P-3m1 MgCl2(0001) on Fm-3m CdO(100)
functional: ML-r2SCAN+rVV10 with HSE06 band edges
valence band lineup (MgCl₂ measured from CdO): -3.64 eV

MoSe₂ (0001) (P6₃/mmc)/Gd₂O₃ (110) (Ia3̄) heterojunction
functional: ML-r2SCAN+rVV10 with HSE06 band edges
remark: 4f levels left out
valence band lineup (MoSe₂ measured from Gd₂O₃): 0.73 eV

NaCl (110) (Fm3̄m)/SrGeTeO₆ (112̄2) (P312) heterojunction
functional: ML-r2SCAN+rVV10 with HSE06 band edges
valence band lineup (NaCl measured from SrGeTeO₆): 0.48 eV

Pnma BeAl2O4(101) on R-3c LaAlO3(01-12), fit 3
functional: ML-r2SCAN+rVV10 with HSE06 band edges
valence band lineup (BeAl₂O₄ measured from LaAlO₃): -1.44 eV

CdP₂ (100) (Pna2₁)/In₂Si₂O₇ (010) (C2/m) heterojunction
functional: ML-r2SCAN+rVV10 with HSE06 band edges
valence band lineup (CdP₂ measured from In₂Si₂O₇): 2.71 eV

SiS₂ (010) (Ibam)/Ba₃V₂O₈ (011̄2) (R3̄m) heterojunction
functional: ML-r2SCAN+rVV10 with HSE06 band edges
valence band lineup (SiS₂ measured from Ba₃V₂O₈): 0.18 eV

P42/mnm MgF2(110) on I4/mmm Ca4P2O(001)
functional: ML-r2SCAN+rVV10 with HSE06 band edges
valence band lineup (MgF₂ measured from Ca₄P₂O): -6.42 eV

I-4 ZnGa2Te4(100) on P-4m2 AlInAs2(112) [zincblende (110)]
functional: ML-r2SCAN+rVV10 with HSE06 band edges
valence band lineup (ZnGa₂Te₄ measured from AlInAs₂): -0.13 eV

P-62m SrP(10-10) on Fm-3m SnF3(100)
functional: ML-r2SCAN+rVV10 with HSE06 band edges
valence band lineup (SrP measured from SnF₃): 3.02 eV

I-42d SiO2(110) on Cmcm La3TaO7(001)
functional: ML-r2SCAN+rVV10 with HSE06 band edges
valence band lineup (SiO₂ measured from La₃TaO₇): -2.08 eV

GeTe (110) (Fm3̄m)/Y₃Al₅O₁₂ (110) (Ia3̄d) heterojunction
functional: ML-r2SCAN+rVV10 with HSE06 band edges
valence band lineup (GeTe measured from Y₃Al₅O₁₂): 4.00 eV

ZnO (101̄0) (P6₃mc)/CaO (100) (Fm3̄m) heterojunction, fit 2
functional: ML-r2SCAN+rVV10 with HSE06 band edges
valence band lineup (ZnO measured from CaO): -0.09 eV

CsCuO (010) (Cmcm)/GeSb₂Te₄ (0001) (R3̄m) heterojunction
functional: ML-r2SCAN+rVV10 with HSE06 band edges
valence band lineup (CsCuO measured from GeSb₂Te₄): 0.01 eV

SiO₂ (001) (I4̄2d)/CaSnO₃ (100) (Pnma) heterojunction
functional: ML-r2SCAN+rVV10 with HSE06 band edges
valence band lineup (SiO₂ measured from CaSnO₃): -1.12 eV

MgCl₂ (0001) (P3̄m1)/SrSnO₃ (110) (Pm3̄m) heterojunction, fit 4
functional: ML-r2SCAN+rVV10 with HSE06 band edges
valence band lineup (MgCl₂ measured from SrSnO₃): -1.40 eV

Pnma BaCO3(100) on P42/mnm GeO2(100)
functional: ML-r2SCAN+rVV10 with HSE06 band edges
valence band lineup (BaCO₃ measured from GeO₂): 0.75 eV

AlGaN₂ (010) (Pmc2₁) [wurtzite (10-10)]/BaO₂H₂ (001) (P2₁/c) heterojunction, fit 2
functional: ML-r2SCAN+rVV10 with HSE06 band edges
valence band lineup (AlGaN₂ measured from BaO₂H₂): 1.84 eV

Fm-3m LuN(100) on Fm-3m Li2O(111)
functional: ML-r2SCAN+rVV10 with HSE06 band edges
valence band lineup (LuN measured from Li₂O): 2.53 eV

TeO₂ (110) (P4₁2₁2)/BP (111)B (F4̄3m) heterojunction
functional: ML-r2SCAN+rVV10 with HSE06 band edges
valence band lineup (TeO₂ measured from BP): -1.85 eV

Ca₂Ga₂O₅ (010) (Ima2)/MoSe₂ (0001) (P6₃/mmc) heterojunction
functional: ML-r2SCAN+rVV10 with HSE06 band edges
valence band lineup (Ca₂Ga₂O₅ measured from MoSe₂): -1.74 eV

Bi₂OS₂ (001) (P4/nmm)/SrBiO₃ (010) (P2₁/c) heterojunction
functional: ML-r2SCAN+rVV10 with HSE06 band edges
valence band lineup (Bi₂OS₂ measured from SrBiO₃): 0.21 eV

Pnma NdGaO3(001) on Pm-3m BaSnO3(110), fit 2
functional: ML-r2SCAN+rVV10 with HSE06 band edges
remark: 4f levels left out
valence band lineup (NdGaO₃ measured from BaSnO₃): 0.31 eV

R-3m RbYS2(10-14) on F-43m AgI(110)
functional: ML-r2SCAN+rVV10 with HSE06 band edges
valence band lineup (RbYS₂ measured from AgI): -0.30 eV

LaCuOSe (101) (P4/nmm)/AlGaN₂ (010) (Pmc2₁) [wurtzite (10-10)] heterojunction
functional: ML-r2SCAN+rVV10 with HSE06 band edges
valence band lineup (LaCuOSe measured from AlGaN₂): 1.70 eV